* (0001)-oriented TaCo3Sr2 surface (P-3m1): ML-RPBE E_ads of CO (RPBE) -0.95 eV
* zirconium trialuminide (ZrAl3) (Pm-3m), (1 1 1) surface: an ML model of the study of adsorption in HSE06+D4 (starting from r²SCAN+rVV10's structures) ΔE_ads of S (HSE06-D4) -1.93 eV
* Ca3Ni3Si2 (Pnma), (100) surface: ML-RPBE ΔE_H (RPBE) -0.62 eV
* V3NiP2 (P21/m), (001) surface: ML-RPBE ΔE_H (RPBE) -0.64 eV
* (0 0 1)-oriented KIrPtSiAs surface (Imm2): an ML model of the study of adsorption in HSE06+D4 (starting from r²SCAN's structures) E_ads of CH3 (HSE06+D4) 0.90 eV
* Y3Sc3Ge2Se9S4 (P-3m1), (10-11) surface: ML-RPBE ΔE_H (RPBE) 0.16 eV
* (0 1 0)-oriented Na12Sn4Te9S3 surface (P2_1/c): ML-RPBE ΔE_O (RPBE) 1.16 eV
* (0 1 0)-oriented TlYHgTe3 surface (Cmcm): an ML model of the study of adsorption in HSE06 (starting from r²SCAN's structures) ΔE_H* (HSE06) 1.28 eV
* (1 1 0)-oriented RhY2S4 surface (C2/m): ML-DFT (r2SCAN) Ead of H using r²SCAN -0.07 eV
* CoPdAl3 (P3m1), (01-11) surface: ML-RPBE ΔE_H (RPBE) -0.29 eV
* Hf3As (I-4), (100) surface: an ML model of the study of adsorption in HSE06 (starting from r²SCAN's structures) ΔE_S* (HSE06) -3.78 eV
* TiNb2B2 (P4/mbm), (201) surface: ML-DFT (r2SCAN) Ead of O using r²SCAN -2.84 eV
* (0 1 1)-oriented Zr2IrZn surface (Amm2): ML-RPBE ΔE_S (RPBE) -2.78 eV
* YZrCrIr3 (R3m), (10-11) surface: ML-DFT (r2SCAN) *CO adsorption energy ΔE from r2SCAN -2.88 eV
* (31-40)-oriented Co3Ni3Ir surface (P6_3/m): an ML model of the study of adsorption in HSE06+D4 (starting from r²SCAN's structures) ΔE_ads of H (HSE06-D4) -0.82 eV
* (1 1 -1)-oriented VInO4 surface (P2/c): ML-RPBE ΔE_H (RPBE) -0.79 eV